Properties predicted by machine learning for known or invented materials (not simulated directly).

According to ML-hybrid DFT (HSE06), the (001) face of columbite nickel(II) niobate (from the bulk band edges) has an ionization potential of 8.38 eV.
At the ML-hybrid DFT (HSE06) level, the (111) face of La₃OsO₇ [Cmcm] (from the bulk band edges) shows an ionization potential of 5.76 eV.